Machine-learning estimates, not calculations

Formula, Method, Remark, Work of separation [J/m2]
P4/mmm TiAl(110) deposited on Fm-3m VN(100), ML-predicted r2SCAN+rVV10, -, 3.32
Fddd TiSi2(001) on R-3m RbHoSe2(10-14), ML-predicted r2SCAN+rVV10, this method failed a lab check: work of separation, 0.85
Fm-3m CeO₂(110) deposited on Fd-3m C(111), ML-predicted r2SCAN+rVV10, -, 1.45
Fm-3m MgS(100) deposited on Pm-3m SrMnO₃(100), ML-predicted r2SCAN+rVV10, -, 1.88
F-43m InAs(110) deposited on R-3m RbHoSe₂(10-14), ML-predicted r2SCAN+rVV10, -, 0.44
Pm-3m AuZn(110) on I4/mmm La2O2Te(103), ML-predicted r2SCAN+rVV10, this method failed a lab check: work of separation, 1.09
Fm-3m LuS(100) on I4/mcm Fe2B(001), ML-predicted r2SCAN+rVV10, -, 3.12
Ca(111) on LiNbO3(11−20) (lithium niobate structure), ML-predicted r2SCAN+rVV10, this method failed a lab check: a work of adhesion's change between two substrates, 1.92
P21/m Ta2Se3(10-1) on Fm-3m ThN(100), ML-predicted r2SCAN+rVV10, -, 1.49
P4₂/mnm IrO₂(100) deposited on Immm Na₂PtO₂(010), ML-predicted r2SCAN+rVV10, this method failed a lab check: work of separation, 1.83
P4/nmm Ta₂Se(001) deposited on P4/mcc TaTe₄(100), ML-predicted r2SCAN+rVV10, -, 0.36
Fm-3m PrH₂(111) deposited on P4₂/nmc Nb₄O₅(201), ML-predicted r2SCAN+rVV10, -, 1.85
Pnma NiSi(001) on Cmc21 MoP2(111), ML-predicted r2SCAN+rVV10, -, 2.7
P2₁/c Co₂Al₉(101) deposited on P6₃/mmc Lu(0001), ML-predicted r2SCAN+rVV10, -, 3.37
Pm-3n V₃Sb(110) deposited on Pn-3m Ag₂O(110), ML-predicted r2SCAN+rVV10, this method failed a lab check: work of separation, 5.13
Pm-3m MgAu(110) deposited on Fm-3m LaMg₃(110), ML-predicted r2SCAN+rVV10, -, 1.91